Surrogate-model predictions

MgAg(100) on top of Ca3GeO(121) by ML-estimated r2SCAN+rVV10 (remark: this method failed a lab check: work of separation) -> ideal work of separation (W_sep) 1.4 J m⁻²
film of Pt(001) on Y2SiO5(001) by ML-estimated r2SCAN+rVV10 (remark: this method failed a lab check: a work of adhesion's change between two substrates) -> separation work 1.2 J m⁻²
SrGa4(112) on top of TcP3(100) by ML-estimated r2SCAN+rVV10 (remark: this method failed a lab check: work of separation) -> ideal work of separation (W_sep) 1.5 J m⁻²
TiN(100) on top of AlB2-type YSi2(10-10) by ML-estimated r2SCAN+rVV10 -> ideal work of separation (W_sep) 1.2 J m⁻²
P63/mmc TlInS2(0001) on Pmn21 Ag3AsS4(010) by ML-estimated r2SCAN+rVV10 -> ideal work of separation (W_sep) 0.4 J m⁻²
HoRh(110) on top of PtCoO2(0001) by ML-estimated r2SCAN+rVV10 -> ideal work of separation (W_sep) 5.3 J m⁻²
CuAlTe2(001) on top of cubic CdS(110) by ML-estimated r2SCAN+rVV10 -> ideal work of separation (W_sep) 0.5 J m⁻²
MoP(0001) on top of MgO2H2(0001) by ML-estimated r2SCAN+rVV10 (remark: this method failed a lab check: work of separation) -> ideal work of separation (W_sep) 0.7 J m⁻²
Pm-3m YMg(110) on Fm-3m Pd(111) by ML-estimated r2SCAN+rVV10 -> ideal work of separation (W_sep) 4.2 J m⁻²
film of Al(001) on Ta3N5(011) by ML-estimated r2SCAN+rVV10 (remark: this method failed its lab check) -> separation work 1.4 J m⁻²
Ta2Se(001) on top of Hf2S(10-12) by ML-estimated r2SCAN+rVV10 -> ideal work of separation (W_sep) 1.9 J m⁻²
Ag2O3(010) on top of cubic C(110) by ML-estimated r2SCAN+rVV10 -> ideal work of separation (W_sep) 4.1 J m⁻²
Cu2O(111) on top of CaNb2O4(010) by ML-estimated r2SCAN+rVV10 -> ideal work of separation (W_sep) 1.4 J m⁻²
InP(100) on top of SmSF(001) by ML-estimated r2SCAN+rVV10 -> ideal work of separation (W_sep) 0.5 J m⁻²
Ni3S2(10-11) on top of Ag2SeO4(011) by ML-estimated r2SCAN+rVV10 (remark: this method failed a lab check: work of separation) -> ideal work of separation (W_sep) 1 J m⁻²
MoN(11-20) on top of LaCd(111) by ML-estimated r2SCAN+rVV10 -> ideal work of separation (W_sep) 3 J m⁻²